{"compound": "GaSb/In0.1875Al0.8125As0.8125Sb0.1875 heterojunction on InP(001)", "method": "ML-HSE06 with spin–orbit coupling", "remark": "this method failed a lab check", "valence band offset Ev(first layer) − Ev(second layer) [eV]": 1.06}
{"compound": "orthorhombic Zr8N", "space_group": "Pnnm", "method": "ML-DFT (r2SCAN)", "enthalpy of formation [eV per atom]": -0.45}